Surrogate-model predictions

At the ML-r2SCAN+rVV10 level, the cubic YZn (110)/rhombohedral Zr3O (0001) interface shows an ideal work of separation of 2.88 J/m².
According to ML-r2SCAN+rVV10, Pm-3m ZrRu(110) on P63/m LaBr3(10-10) (remark: this method failed a lab check: work of separation) has an ideal work of separation of 0.72 J/m².
At the ML-r2SCAN+rVV10 level, the tetragonal MoSi2 (110)/cubic Ge (110) interface (remark: this method failed a lab check: work of separation) shows an ideal work of separation of 2.06 J/m².
At the ML-r2SCAN+rVV10 level, the cubic ScSb (100)/hexagonal YCu5 (0001) interface shows an ideal work of separation of 2.09 J/m².
At the ML-r2SCAN+rVV10 level, P63/mmc Ru(0001) on I41/amd TiO2(101) (remark: this method failed a lab check: work of separation) shows an ideal work of separation of 1.33 J/m².
At the ML-r2SCAN+rVV10 level, the cubic ScNi2 (100)/W (100) (Im-3m) interface shows an ideal work of separation of 4.94 J/m².
According to ML-r2SCAN+rVV10, the cubic V3Sn (100)/cubic Th (100) interface has an ideal work of separation of 3.07 J/m².
At the ML-r2SCAN+rVV10 level, the cubic TiRu (111)/hexagonal Al5C3N (0001) interface (remark: this method failed a lab check: work of separation) shows an ideal work of separation of 2.39 J/m².
At the ML-r2SCAN+rVV10 level, a Rh (111)/WSi2 (001) (molybdenum disilicide type) stack (remark: this method has passed no lab check, and failed one on pairs that react) shows an ideal work of separation of 5.09 J/m².
At the ML-r2SCAN+rVV10 level, a Cr (110)/TiAl-terminated Ti3AlC (001) (antiperovskite type) stack (remark: this method has passed no lab check, and failed one on pairs that react) shows an ideal work of separation of 3.33 J/m².
At the ML-r2SCAN+rVV10 level, the rhombohedral Ni3S2 (10-11)/hexagonal MoSe2 (0001) interface (remark: this method failed a lab check: work of separation) shows an ideal work of separation of 0.48 J/m².
At the ML-r2SCAN+rVV10 level, the cubic ZrW2 (110)/orthorhombic Pd3S (001) interface shows an ideal work of separation of 4.97 J/m².
According to ML-r2SCAN+rVV10, the hexagonal NiSb (0001)/cubic Ca (111) interface has an ideal work of separation of 2.77 J/m².
At the ML-r2SCAN+rVV10 level, an Al3Sc (111)/Mo2B (101) (CuAl2 type) stack (remark: this method has passed no lab check, and failed one on pairs that react) shows an ideal work of separation of 3.6 J/m².
According to ML-r2SCAN+rVV10, Sr(111) on NaCl(001) (rock salt structure) (remark: this method failed a lab check: a work of adhesion's change between two substrates) has an ideal work of separation of 0.29 J/m².
At the ML-r2SCAN+rVV10 level, the orthorhombic Cr3C2 (100)/cubic LaPt2 (100) interface shows an ideal work of separation of 3.28 J/m².
At the ML-r2SCAN+rVV10 level, R-3m Sb(0001) on Pmmn Cu3Sn(100) shows an ideal work of separation of 0.8 J/m².
At the ML-r2SCAN+rVV10 level, P6/mmm YGa2(10-11) on I41/amd Sn(110) shows an ideal work of separation of 1.48 J/m².
At the ML-r2SCAN+rVV10 level, the cubic Rh2P (111)/tetragonal PbTiO3 (100) interface (remark: this method failed a lab check: work of separation) shows an ideal work of separation of 1.16 J/m².
At the ML-r2SCAN+rVV10 level, Cmcm SrSn(010) on C2/m TaAs2(10-1) shows an ideal work of separation of 1.13 J/m².
According to ML-r2SCAN+rVV10, the orthorhombic Pd2B (110)/cubic SrTiO3 (110) interface (remark: this method failed a lab check: work of separation) has an ideal work of separation of 1 J/m².
At the ML-r2SCAN+rVV10 level, the tetragonal BaNb4O6 (001)/cubic RbCaF3 (100) interface (remark: this method failed a lab check: work of separation) shows an ideal work of separation of 0.88 J/m².
According to ML-r2SCAN+rVV10, the cubic NdSe (100)/cubic SrTl (111) interface has an ideal work of separation of 0.89 J/m².
At the ML-r2SCAN+rVV10 level, the tetragonal NbRu (101)/monoclinic TaAs2 (10-1) interface shows an ideal work of separation of 2.61 J/m².
At the ML-r2SCAN+rVV10 level, the cubic ScPt (111)/cubic NdCd (100) interface shows an ideal work of separation of 3.08 J/m².
According to ML-r2SCAN+rVV10, the tetragonal SrGa4 (101)/cubic NaI (100) interface (remark: this method failed a lab check: work of separation) has an ideal work of separation of 0.4 J/m².
According to ML-r2SCAN+rVV10, the cubic LuS (100)/hexagonal InN (11-20) interface (remark: this method failed a lab check: work of separation) has an ideal work of separation of 2.07 J/m².
At the ML-r2SCAN+rVV10 level, Imm2 Cu2SnTe3(010) on Fm-3m NaBr(100) (remark: this method failed a lab check: work of separation) shows an ideal work of separation of 0.21 J/m².
According to ML-r2SCAN+rVV10, a Ce (111)/La2SiO5 (−101) (X1 oxyorthosilicate type) stack (remark: this method failed a lab check: a work of adhesion's change between two substrates) has an ideal work of separation of 1.22 J/m².
At the ML-r2SCAN+rVV10 level, the tetragonal Zr2Ni (101)/cubic NiSi2 (111) interface shows an ideal work of separation of 4.11 J/m².
At the ML-r2SCAN+rVV10 level, the tetragonal Nb3Si (110)/cubic Y2Ti2O7 (110) interface (remark: this method failed a lab check: work of separation) shows an ideal work of separation of 1.78 J/m².
According to ML-r2SCAN+rVV10, R-3c NdAlO3(01-12) on Pm-3m SrTiO3(110) has an ideal work of separation of 1.74 J/m².